To the reader: each result here is what a machine-learned model estimates the named functional would give, not a calculation or measurement. Some random noise has been added.

In this work, the energy of segregation (dopant at the optimal interface site minus dopant in the semiconductor) for an interstitial vanadium atom at the buried interface of Re-covered SiGe (001) (remark: an idealized interface) at the ML-estimated DFT-r2SCAN level is about -2.3 eV.
Property: binding energy of the complex (isolated defects minus complex) for neutral pair from neutral constituents; system: the Hf_B-Fe_i complex in cubic BAs (No. 216); ML-estimated DFT-HSE06 value: about 1.5 eV.
In ML-estimated DFT-r2SCAN, the interfacial segregation energy associated with Nb at an interstitial site at the junction of Eu and Si (001) (remark: an idealized interface) is -4.0 eV.
Our ML-estimated DFT-r2SCAN estimate of the best-site segregation energy (interface minus semiconductor interior) for As on a host lattice site at the interface of Si (111) with an overlayer of Hf<sub>3</sub>Si<sub>2</sub> (remark: an idealized interface) is -0.9 eV.
Going by ML-estimated DFT-r2SCAN, the interfacial segregation energy (energy at the preferred interface site, taking the semiconductor interior as zero) for S occupying one Si site at the interface of Sc<sub>2</sub>Pt on Si (111) (remark: an idealized interface) should be -1.8 eV.
Evaluating the work of separation for an interface holding a sheet density of 6.1e14 C atoms per cm² between Mo (110) and Ti-terminated tetragonal perovskite-type PbTiO<sub>3</sub> (100) (remark: not checked against measurements) with ML-estimated DFT-r2SCAN gives 0.9 J/m^2.
